Learned estimates of DFT results for real and hypothetical materials (not first-principles results).

[ML-r²SCAN+rVV10 with HSE06 band edges] monolayer Bi2Te3 on Bi(01-12) (remark: this method failed a lab check): n-type SBH = -0.65 eV
[ML-r²SCAN+rVV10] C11H14BrWO3S (P-1, #2): estimated band gap = 2.21 eV